Compound  Symmetry  System  Method  Result
tetragonal RbHf2N3  #139  -  ML-DFT-HSE06  estimated band gap Eg 2.44 eV
monoclinic KMnW2O8  #15  (201) surface plane, from the bulk band edges  ML-DFT-HSE06  VBM depth below vacuum 7.78 eV
CsRbPtH2  R3m  -  ML-DFT-HSE06  ε∞ 3.49
rhombohedral Y8GeP3S4  #166  -  ML-DFT-r2SCAN  B0 90 GPa
Ti  P63/mmc  dilute Zr solute  ML-DFT-r2SCAN  enthalpy of dissolution of the solute from its elemental form 0.32 eV
WIr on AlGaAs2(001)  -  -  ML-DFT-r2SCAN  specific interfacial energy 1.30 J/m2
Bi11Sb  Cm  -  ML-DFT-r2SCAN  ρ(300 K) 68 μΩ-cm
orthorhombic SmTaOAs2  #62  (100) surface plane  ML-r²SCAN+rVV10  surface energy per unit area 0.97 J/m2